monoclinic W2NiAl (P21, No. 4) | ML-DFT (r2SCAN) | formation energy per atom: -0.12 eV per atom
hexagonal InNi10Ba3 (P63/mmc, No. 194) | ML-DFT (r2SCAN) | formation energy per atom: 0.01 eV per atom